Machine-learning estimates, not calculations

ML-predicted r2SCAN+rVV10 predicts that the Co2AlSi2(11-20)/VB2(10-12) interface has a work of separation of 3.54 J/m².

ML-predicted r2SCAN+rVV10 predicts that the BiInO3(110)/Ba2OTe(001) interface has a work of separation of 0.49 J/m².

ML-predicted r2SCAN+rVV10 predicts that the TiAlN2(001) [rock salt (100)]/BiOI(001) interface (remark: this method failed a lab check: work of separation) has a work of separation of 0.97 J/m².

ML-predicted r2SCAN+rVV10 gives the YPt2(100)/NbP(001) interface a work of separation of 3.62 J/m².